# Output of a DFT surrogate for real and hypothetical materials

ML-r²SCAN run on Hf2Si (space group Pnma), Hf and Si on each other's sites, charge: 0 finished: total energy change on exchanging the positions of two nearby atoms = 3.76 eV
ML-r²SCAN run on Ho2Cr2C3 (space group C2/m), (001) surface finished: WF = 2.85 eV
ML-r²SCAN run on tetragonal calcium copper palladium fluoride (CaCuPdF6) (space group P42nm) finished: m_h = 6.8 m₀
ML-r²SCAN with HSE06 band edges run on cubic GeSi (space group F-43m), Al_Ge (remark: further charges may be stable) finished: trap level E_t − E_v (−/0) = 0.03 eV
ML-r²SCAN+rVV10 with HSE06 band edges run on Ba(110)/NaCl(110) interface finished: Schottky barrier height for electrons = 0.83 eV
ML-r²SCAN run on Sc2Zr5O13 (space group Pmna) finished: shear modulus G = 86 GPa
ML-r²SCAN run on SbLa6Ga4 (space group P-6m2) finished: estimated band gap = 0.00 eV
ML-r²SCAN and r²SCAN+rVV10 run on Ag2MgSiS4 (space group I-42m) finished: total (electronic + ionic) dielectric constant = 7.6
ML-r²SCAN run on triclinic Hg15Cd16RhO16Te16 (space group P1) finished: formation energy from the elements = -0.54 eV/atom
an ML model of the study of a defect (r²SCAN, against HSE06's band edges) run on Li2Mn5O10 (space group P-1), Ir on Mn's site (remark: further charges may be stable) finished: E_form (mid-gap Fermi level, growth conditions favoring the defect) = 0.82 eV
ML-r²SCAN and r²SCAN+rVV10 run on triclinic BeGaInTe2Se2 (space group P1) finished: total (electronic + ionic) dielectric constant = 10.6
ML-r²SCAN+rVV10 with HSE06 band edges run on orthorhombic V2O5 (divanadium pentoxide) (space group Pmmn), H_i (remark: further charges may be stable) finished: trap level E_t − E_v (0/+) = 2.65 eV
ML-r²SCAN+rVV10 with HSE06 band edges run on P3121 BaZnO2(10-10) on P63/mmc ScAl3C3(0001) finished: valence-band edge of BaZnO2 above that of ScAl3C3 = -3.21 eV
ML-r²SCAN run on monoclinic Cs2BiSbO4 (space group C2) finished: electron band mass = 0.96 m₀
ML-r²SCAN run on monoclinic Fe-Hf compound Fe3Hf4 (space group C2/m), (11-2)-oriented surface finished: WF = 4.12 eV
an ML model of a dielectric-dependent hybrid with spin–orbit coupling run on NaTa0.25Nb0.75O3/LaAl0.5Sc0.5O3 on Ba0.5Sr0.5TiO3(001) (remark: this method failed a lab check) finished: conduction-band edge of LaAl0.5Sc0.5O3 above that of NaTa0.25Nb0.75O3 = 2.90 eV